A fitted model's guesses for known or invented materials

Crystal	Symmetry	Functional	Estimated band gap [eV]
CaIrF6	Amm2	ML-DFT (r2SCAN)	0.49
ScMgRhAg3	Pmma	ML-DFT (r2SCAN)	0.00